Estimated by a model fitted to DFT

R-3m CuInO2(01-12) on Fm-3m ScN(100) by surrogate r2SCAN+rVV10 => work of separation 1.96 J/m2